LiAlTe2 [R-3m], (0001) surface, from the bulk band edges | ML-HSE | ionization potential (IP): 3.91 eV
amorphous Be0.9Ga0.1O1.05 on Si3Ge | ML-r²SCAN with hybrid band edges (remark: a learned potential made the glass; this method failed a lab check) | barrier height for electrons going from Si3Ge to Be0.9Ga0.1O1.05: 2.50 eV
Ru6ZnP4 [P-6m2] | ML-r²SCAN | predicted band gap: 0.00 eV
N4YZn3 [Cm], point defect N_Zn | ML-r²SCAN with HSE06 band edges (remark: further charges may be stable) | transition level ε(1+/0) measured from the VBM: 1.04 eV
double perovskite strontium nickel tungstate [I4/m] | ML-r²SCAN and HSE06 | optical dielectric constant: 4.30
Al4P12Ru16Ti9 [Pm] | ML-PBEsol with spin–orbit coupling | ρ(300 K): 137 uOhm cm
AlAs0.4375P0.5625/InP on GaP(110) | ML-HSE06 with spin–orbit coupling (remark: this method failed a lab check) | barrier height for electrons going from AlAs0.4375P0.5625 to InP: -0.13 eV
Bi2OTe2 [R3m] | ML-HSE06 with spin–orbit coupling | electron effective mass m*: 0.201 mₑ
AtSb5Sr8 [I-4] | ML-r²SCAN+rVV10 | valence-band hole effective mass: 0.59 mₑ
largely disordered PbRu on amorphous ZrO2 | ML-r²SCAN (remark: a learned potential made the glass; this method failed a lab check) | gate electrode EWF: 4.19 eV
AgO8V3 [P2_1/m], (100) facet | ML-r²SCAN | γ_surf: 0.33 J/m^2
O6STi2Tl6 [C2/m] | ML-r²SCAN | valence-band hole effective mass: 1.37 mₑ